Machine-learning estimates for known or invented materials:

At the ML-r²SCAN+rVV10 level, I4/mmm NbGa3(101) on I-42d CuInS2(110) (remark: this method failed a lab check) shows an ideal work of separation (W_sep) of 1.57 J/m2.
At the ML-r²SCAN level, AlInGa2O6 (1-10) [P-1] (from the bulk band edges) shows an ionisation energy of 7.41 eV.